compound, system, functional, formation energy [eV]
aluminogermanate sodalite Li4Al3Ge3O12Cl, "neutral Cl vacancy (V(Cl)), at the Cl-rich extreme", ML-r2SCAN meta-GGA, 4.86